ML-r²SCAN predicts that a crystalline AuTc/a-Al<sub>2</sub>O<sub>3</sub> stack (remark: a learned potential made the glass; this method failed a lab check) has an effective work function (EWF) of 4.82 eV.